Estimates for ideal, clean interfaces

## R-3m PtCoO2(11-20) on Cmc21 Ag2GeS3(100)
ML-r²SCAN+rVV10 results
remark: this method failed a lab check: work of separation
W_sep: 1.1 J/m^2

## film of Fd3̄m YRh₂(111) on R3m MoS₂(0001)
ML-r²SCAN+rVV10 results
remark: this method failed a lab check: work of separation
W_sep: 1.9 J/m^2

## P63/mmc InGaO3(10-12) on I-42d SiO2(101)
ML-r²SCAN+rVV10 results
W_sep: 2.4 J/m^2

## film of Fm3̄m Au(111) on R3̄m CuCrO₂(112̄0)
ML-r²SCAN+rVV10 results
remark: this method failed a lab check: work of separation
W_sep: 1.4 J/m^2